Q: What does ML-r²SCAN+U give for Hf2V8ZnO24 in Amm2 (remark: without LO-TO splitting)?
A: The highest phonon wavenumber at q = 0 (without LO–TO splitting) is 1077 cm-1.

Task: estimate the ML-r2SCAN meta-GGA result for Ni and Pt on each other's sites in NiPt3Ge4 in P21/m (charge: 0).
Answer: formation energy of a close antisite pair 0.10 eV